These calculated values have been blurred a little, so none is exact

When Ru diffusing interstitially in SiC [#216] (3C, q=+2) is calculated with approximate r2SCAN meta-GGA, the migration barrier for 3D percolation is 3.55 eV.
When an Al_Hf-Sr_Hf pair in ordered Hf₀.₅Zr₀.₅O₂ [#7] (ordered arrangement of the alloy atoms) is calculated with approximate HSE06 hybrid DFT, the pair binding energy (energy released on pairing) for Al_Hf¹⁻ + Sr_Hf²⁻ ⇌ (Al_Hf–Sr_Hf)³⁻ is 0.59 eV.
When a Si_Hf-Va_Hf pair in monoclinic HfO₂ is calculated with approximate HSE06 hybrid DFT (remark: the host may rearrange around Si_Hf–v_Hf(0); Si_Hf–v_Hf can rearrange into a lower defect), the transition level ε(0/3-) measured down from the CBM is 4.2 eV.
When a Ca_Zr-Fᵢ pair in baddeleyite (ZrO₂) is calculated with approximate HSE06 hybrid DFT (remark: Ca_Zr–F_i(-1) can rearrange into a lower defect; the host may rearrange around Ca_Zr–F_i(-1); Ca_Zr–F_i can rearrange into a lower defect), the transition level ε(1-/3-) measured from the VBM is 2.15 eV.
We ran approximate r2SCAN meta-GGA on Va_N-mediated As_N diffusion in AlN [#186] (wurtzite, q=+1) and found that its ΔE_m for migration in the (0 0 1) plane is 5.51 eV.
We ran approximate HSE06 hybrid DFT on a Hf_Si-Fᵢ pair in alpha-quartz SiO₂ (remark: Hf_Si–F_i(+1) can rearrange into a lower defect; the host may rearrange around Hf_Si–F_i(0); Hf_Si–F_i can rearrange into a lower defect; the host may rearrange around Hf_Si–F_i(+1)) and found that its transition level ε(1+/0) measured down from the CBM is 6.48 eV.
We ran approximate HSE06 hybrid DFT on a Zn_Ga-Va_Ga pair in wurtzite GaN (remark: Zn_Ga–v_Ga(-4) may not be converged; Zn_Ga–v_Ga can rearrange into a lower defect) and found that its pair binding energy (energy released on pairing) for Zn_Ga¹⁻ + Va_Ga³⁻ ⇌ (Zn_Ga–Va_Ga)⁴⁻ is -1.09 eV.